Approximate values: calculated results with some random noise added.

This section concerns the Ca2Si(001) (Pnma)/Te2O5(100) (P21) heterointerface, whose CBO (Ca2Si relative to Te2O5) in approximate r²SCAN+rVV10 with HSE06 band edges is about 1.15 eV.
Entry for the phosphorus-vacancy pair (PSe–VW) in 2H-tungsten diselenide (P63/mmc) (remark: P_Se–v_W(0) can rearrange into a lower defect; P_Se–v_W can rearrange into a lower defect): approximate r2SCAN meta-GGA trap level E_t − E_v (0/−1) = 0.16 eV.
The approximate r2SCAN meta-GGA number for the relative energy (Si site in bulk-like Si0.5Ge0.5 vs. main interface site) of In in place of Ge or Si at the interface of Si0.5Ge0.5 on Si(111) (1.95×10¹⁴ per cm²) (remark: the alloy is an ordered stand-in) is about 0.0 eV.
For a system consisting of the niobium-vacancy pair (NbZr–VZr) in baddeleyite (zirconia) (remark: the host may rearrange around Nb_Zr–v_Zr(0)), the approximate PBE0 trap level E_t − E_v (0/−3) is 2.31 eV.
For the YF3(010) (β-YF3 structure)–Hf(0001) interface (remark: this method failed a lab check: a work of adhesion's change between two substrates), the W_sep expected from approximate r²SCAN+rVV10 is 1.25 J/m2.
With the approximate HSE06 hybrid DFT functional, the pairing energy (neutral pair from neutral constituents, > 0 is attractive) for the lanthanum-magnesium pair (LaHf–MgHf) in monoclinic ordered Hf0.5Zr0.5O2 (Pc, ordered alloy) (remark: the host may rearrange around Mg_Hf(0)) works out to about 1.1 eV.
